Rough figures, taken from calculations and perturbed at random.

Entry for Co alloyed with Li (T = 450 K): approximate DFT-r2SCAN GB segregation energy at the energetically preferred site = -0.5 eV.
Entry for Ni alloyed with Ca (T = 550 K): approximate DFT-r2SCAN GB segregation energy at the energetically preferred site = -1.7 eV.
We report the approximate DFT-r2SCAN GB segregation energy at the energetically preferred site for Na in Ru at 800 K as -1.32 eV.
Evaluating the GB segregation energy at the energetically preferred site for Ni alloyed with Re (T = 450 K) with approximate DFT-r2SCAN gives about 0.1 eV.
The approximate DFT-r2SCAN number for the GB segregation energy at the energetically preferred site of Pt alloyed with Ta (T = 500 K) is about -0.03 eV.
In the approximate DFT-r2SCAN description of Au alloyed with C (T = 500 K), the GB segregation energy at the energetically preferred site is about -0.8 eV.
According to approximate DFT-r2SCAN, the GB segregation energy at the energetically preferred site for Ag in Ni at 700 K equals about -0.85 eV.
We report the approximate DFT-r2SCAN GB segregation energy at the energetically preferred site for Ti alloyed with Ag (T = 750 K) as -0.2 eV.
Estimated GB segregation energy at the energetically preferred site for Ni alloyed with Sr (T = 700 K) (approximate DFT-r2SCAN): -2.3 eV.
Turning to Co alloyed with Ti (T = 650 K), the approximate DFT-r2SCAN GB segregation energy at the energetically preferred site amounts to -0.95 eV.
The approximate DFT-r2SCAN result for the GB segregation energy at the energetically preferred site of Ti alloyed with Ge (T = 850 K) is -0.32 eV.
Method: approximate DFT-r2SCAN; property: GB segregation energy at the energetically preferred site; structure: Ag alloyed with Ga (T = 900 K); value: -0.29 eV.
For Ti alloyed with Ru (T = 400 K), approximate DFT-r2SCAN gives the GB segregation energy at the energetically preferred site as about -0.96 eV.
Method: approximate DFT-r2SCAN; property: GB segregation energy at the energetically preferred site; structure: La-doped hcp-Co at 500 K; value: about -1.11 eV.
